Estimates, from a fitted model

Table. ML-estimated average volume per atom [Å³ per atom].
LaCuGeSe₄: 25
Ba2NiTe4O10Br2: 18.6
SrTi₂ZnP₂O₁₁: 12.0
TlPtN₂: 15.4
Rb₂Fe₄O₇: 14.6
Te₇H₅Br₂O₂Re: 22
Pnma CdH₆C₅Br₂O₅: 12.7
YH4N2: 9.5
YSb2: 27
H14N2O16S3Zn3: 9.3
HgCd2ZnSe4: 27
KLi₂CrAs₂O₈: 12.6
Sr3P3BrO10: 14.9
Sr2NdAsO6: 14.0
K₂Ga₃TlSe₆: 28
W₄AgBiO₁₄: 13.4
Ca₂F₂Mn₂OSe₂: 16.9
In₈Rh₃: 21
H6C6SBrNO3: 11.7
Rb5Pr4Si4S16F: 26
Sc₃ReSiH₆O₄: 9.9
Ba₂Hg₂H₂Cl₂O₁₁: 14.7
SrHfGeO₅: 13.8
CeO: 16.2
TaOB₃: 8.7
NaClO₂F₂: 14.7
Cs₀.₆₉Li₁.₃₁SnCu₃F₁₂: 13.5
KGe₂H₃S₃: 21
R3̄m Au₇Ge₂Rb₄: 28
CsAlSe₀.₂Si₀.₈O₄: 17.0
VGeAs2O9: 12.8
GdGa₃Ni: 17.3